ML estimates for real and hypothetical materials (not first-principles results)

rhombohedral Sr3Al2O6 [R-3c]; ML-DFT-HSE06; electronic contribution to the dielectric constant 2.99
monoclinic Ba2SrCrN4 [P2_1/m]; ML-DFT-r2SCAN; ε∞ (r2SCAN) 5.81
triclinic Cd3Cr9TeS15 [P1]; ML-DFT-HSE06; electronic contribution to the dielectric constant 8.2
tetragonal Si3O4N2H2 [I-42m]; ML-DFT-HSE06; electronic contribution to the dielectric constant 2.35
rhombohedral Tl2HfW3O12 [R-3m]; ML-DFT-HSE06; electronic contribution to the dielectric constant 4.71
Cd3ZrS2F6 [P21/c]; ML-r²SCAN and r²SCAN+rVV10; electronic contribution to the dielectric constant 3.79
monoclinic GdNb3O9 [C2/m]; ML-DFT-HSE06; electronic contribution to the dielectric constant 4.84
triclinic BaAg2SnSe3S [P1]; ML-DFT-HSE06; electronic contribution to the dielectric constant 6.43
tetragonal C6H8BKTe4 [P4/mmm]; ML-DFT-HSE06; electronic contribution to the dielectric constant 4.54
rhombohedral Ta2W2O11 [R-3m]; ML-DFT-r2SCAN; electronic contribution to the dielectric constant 3.95
Gd2Be3Te2O12 [I41/acd]; ML-HSE06, on the structure from r²SCAN; electronic contribution to the dielectric constant 3.52
triclinic MgCdSe2 [P1]; ML-r²SCAN and r²SCAN+rVV10; electronic contribution to the dielectric constant 5.15
orthorhombic Cs3KAu4 [Pmmm]; ML-DFT-HSE06; electronic contribution to the dielectric constant 5.63
tetragonal V7SbO20 [P4/n]; ML-HSE06, on the structure from r²SCAN+rVV10; ε∞ (HSE06) 5.61
triclinic SrGd2In4B2P6O28 [P-1]; ML-r²SCAN+U and HSE06; electronic contribution to the dielectric constant 2.98
triclinic C19H20Ru [P-1]; ML-DFT-r2SCAN; electronic contribution to the dielectric constant 3.26
Sr2Cu2FeO2S2 [I4/mmm]; ML-r²SCAN and PBEsol+U; electronic contribution to the dielectric constant 7.41
monoclinic K22Tl6Zn4AgF42 [P2_1]; ML-DFT-r2SCAN; electronic contribution to the dielectric constant 2.49
ScTaO4 [Pnc2]; ML-DFT-r2SCAN; electronic contribution to the dielectric constant 4.74
Ag2HgSr3Ga2S8 [P1]; ML-DFT-r2SCAN; ε∞ (r2SCAN) 5.69
monoclinic ScTlSbS4 [P2_1]; ML-r²SCAN and r²SCAN+rVV10; electronic contribution to the dielectric constant 8.5
NaInTe2PbS2 [P21/c]; ML-DFT-HSE06; electronic contribution to the dielectric constant 7.92
NaAlAsPO7 [P-1]; ML-DFT-r2SCAN; electronic contribution to the dielectric constant 2.75
Ga5P3O3 [Pmm2]; ML-DFT-r2SCAN; ε∞ (r2SCAN) 6.15